Formula & Theory & Remark & Result \\
\hline
InAs1−xPx (x = 0.6875)/Zn0.3125Mg0.6875S0.0625Se0.9375 heterojunction, (001) orientation, at the in-plane lattice constant of Zn0.4375Cd0.5625Se & ML-HSE06 + SOC & this method failed a lab check & VBO (InAs0.3125P0.6875 relative to Zn0.3125Mg0.6875S0.0625Se0.9375) 1.2 eV \\
Al0.9375Ga0.0625As0.125Sb0.875/AlSb on GaSb(001) & ML-HSE06 + SOC & this method failed a lab check & VBO (Al0.9375Ga0.0625As0.125Sb0.875 relative to AlSb) 0.0 eV \\
AlxGa1−xP (x = 0.625)/GaP1−xSbx (x = 0.3125) heterojunction, (110) orientation, at the in-plane lattice constant of Si & ML-HSE06 + SOC & this method failed a lab check & VBO (Al0.625Ga0.375P relative to GaP0.6875Sb0.3125) -1.3 eV \\
Si1−xGex (x = 0.1875)/Si0.8125Ge0.0625Sn0.125 heterojunction, (001) orientation, at the in-plane lattice constant of Ge & ML-HSE06 + SOC & this method failed a lab check & VBO (Si0.8125Ge0.1875 relative to Si0.8125Ge0.0625Sn0.125) -0.1 eV \\